These calculated values have been blurred a little, so none is exact.

Our approximate HSE estimate of the (+/0) CTL above the VBM for the V$_\text{N}$–C$_\text{N}$ center in wurtzite aluminium nitride (#186) is 0.87 eV.
For a system consisting of the Zr$_\text{Al}$–Si$_\text{Al}$ center in wurtzite aluminium nitride (remark: the host may rearrange around Si_Al–Zr_Al(-1); the host may rearrange around Si_Al–Zr_Al(-2)), the approximate HSE (-/2-) CTL above the VBM is 5.2 eV.
Turning to F on O's site next to a vacancy of Ti in tetragonal SrTiO3 (I4/mcm) (remark: sensitive to the host's soft mode; the perfect host can distort, which the reference lacks; the host may rearrange around F_O–v_Ti(+1); F_O–v_Ti can rearrange into a lower defect), the approximate HSE (+/3-) CTL above the VBM amounts to about 1.21 eV.
This section concerns the V$_\text{O}$–In$_\text{Hf}$ center in monoclinic hafnium dioxide, whose (+/-) CTL above the VBM in approximate r²SCAN is 2.8 eV.
If you need the (+/0) CTL above the VBM for the Sn$_\text{Si}$–Al$_\text{Si}$ center in quartz (silicon dioxide) (#154), approximate r²SCAN gives -0.3 eV.
Estimated (2-/4-) CTL above the VBM for the H$_\text{i}$–V$_\text{Al}$ center in α-aluminium oxide (remark: the host may rearrange around v_Al–H_i(-4); v_Al–H_i(-4) may not be converged) (approximate HSE): 7.46 eV.
In the approximate HSE description of the H$_\text{i}$–H$_\text{i}$ center in zinc-blende aluminium arsenide (#216) (remark: at or just beyond a band edge in HSE06), the (0/2-) CTL above the VBM is 2.05 eV.
The entry for the Sc$_\text{Hf}$–Sc$_\text{Hf}$ center in hafnium dioxide (HfO$_{2}$) (#29) (remark: the host may rearrange around Sc_Hf–Sc_Hf(+1)) records the approximate r²SCAN (+/0) CTL above the VBM as -0.2 eV.
For the Zn$_\text{Ga}$–Zn$_\text{Ga}$ center in indium gallium zinc oxide (InGaZnO$_{4}$) (#10, long-range-ordered alloy), the (+/0) CTL above the VBM expected from approximate HSE is about 0.18 eV.
Our approximate PBE0 estimate of the (+/-) CTL above the VBM for a P$_\text{Si}$ center in hafnium orthosilicate (HfSiO$_{4}$) (#141) is about 5.81 eV.
